Ba<sub>2</sub>TeO<sub>3</sub> (Immm), neutral oxygen-site vacancy (V<sub>O</sub>), O-rich regime / ML-r²SCAN+rVV10 / defect formation energy 2.88 eV
LiAgO<sub>4</sub> (P2<sub>1</sub>/c), Li–Ag exchange defect, charge: 0 / ML-r2SCAN / energy to exchange two nearby atoms 1.09 eV
La2Mg4CoZn (P4/mmm) / ML-r2SCAN / energy of formation -0.06 eV/atom
TiTa<sub>2</sub>Hf<sub>2</sub>B<sub>4</sub>C<sub>3</sub>(20-23) slab (P-6m2) / ML-r2SCAN / surface energy 3.04 J/m2
Sr<sub>5</sub>W<sub>2</sub>N<sub>7</sub> (P-1), nitrogen-site vacancy (V<sub>N</sub>) / ML-DD-RSH-CAM (remark: further charges may be stable) / transition level above valence band (+1/0) 2.04 eV
Ti<sub>2</sub>Pt<sub>3</sub>Ag (Pmma) / ML-r2SCAN / phonon-limited resistivity at 300 K 29.6 μΩ cm
amorphous Ga41Sb16Te34S9 / ML-r²SCAN+D3 (remark: a learned potential made the glass) / formation energy -0.28 eV/atom
a-Si-Sr-O-N (cation ratio Si:Sr = 52:48, N/(N+O) = 0.05) / ML-r²SCAN+rVV10 (remark: a learned potential made the glass) / density 3.62 g/cm³